Q: What does ML-DFT (r2SCAN) give for an YPt$_3$/BAs(001) Schottky contact?
A: The interface energy is 0.40 J/m².

Task: estimate the ML-DFT (r2SCAN) result for Fe$_{55}$B$_{16}$P$_{21}$Ni$_8$ glass (remark: a learned potential made the glass; the modulus is about 15% above a fully relaxed glass's).
Answer: Young's modulus 162 GPa

Task: estimate the ML-r²SCAN+rVV10 result for C$_4$H$_2$Ag$_2$O$_4$ (space group P2$_1$/c, No. 14) (remark: without LO-TO splitting).
Answer: highest zone-center phonon 3028 cm-1

Task: estimate the ML-DFT (r2SCAN) result for the (001) face of Mg$_3$Zr$_{11}$N$_{15}$ (space group P2/m, No. 10).
Answer: surface energy 1.19 J/m2